Machine-learning estimates, not calculations

We ran estimated HSE06 on Zr in interstitial configuration, q = +4 in hexagonal La2O3 and found that its migration barrier is 1.86 eV.
We ran ML-predicted HSE06 on the As_O-B_Sn pair in rutile SnO2 (space group P42/mnm) (remark: shallow levels aren't counted) and found that its transition level below conduction band (+4/+2) is 1.45 eV.
When a nearest-neighbor pair of a vacant N site and substitutional Ta on the Si sublattice in β-Si3N4 is calculated with ML-estimated HSE06, the neutral complex dissociation energy is 3.96 eV.
We ran ML-HSE06 on W interstitial carrying total charge +6 in In2O3 (space group Ia-3) (bixbyite) and found that its long-range migration barrier is 1.78 eV.
We ran ML-predicted HSE06 on C replacing a Si atom paired with a K interstitial in 4H-SiC and found that its neutral-state association energy is 0.49 eV.
We ran surrogate HSE06 on a N vacancy next to a Ni atom at an interstitial site in wurtzite AlN (remark: shallow levels aren't counted) and found that its ε(+1/0) above the valence band maximum is 3.8 eV.
We ran ML-HSE06 on Ta at a Zr site beside P in place of one O atom in monoclinic ZrO2 and found that its equilibrium binding energy at mid-gap is 0.58 eV.
We ran ML-HSE06 on an extra, interstitial Cr atom beside a Ti atom occupying a Ga site in beta-Ga2O3 (space group C2/m) (remark: shallow levels aren't counted) and found that its transition level above valence band (+3/+2) is 2.42 eV.
We ran estimated HSE06 on a nearest-neighbor pair of an O atom at an interstitial site and a Sr atom occupying a B site in zinc-blende BN and found that its complex binding energy for total charge -1 is 0.95 eV.
We ran surrogate HSE06 on the nearest-neighbour pair of an empty O lattice site and the Mn interstitial in polar orthorhombic HfO2 (space group Pca21) (remark: shallow levels aren't counted) and found that its transition level for +1/0 relative to the VBM is 4.05 eV.
We ran ML-HSE06 on a single Na atom replacing Zn next to the Ta_Zn substitutional defect in wurtzite ZnO and found that its energy released by the reaction Na_Zn(-1) + Ta_Zn(+2) → Na_Zn–Ta_Zn(+1) is 1.06 eV.
When the nearest-neighbour configuration of Be occupying one Ti site and a single F atom replacing O in antiferrodistortive SrTiO3 is calculated with estimated HSE06, the binding energy of the complex formed via Be_Ti(-2) + F_O(+1) → Be_Ti–F_O(-1) is 0.31 eV.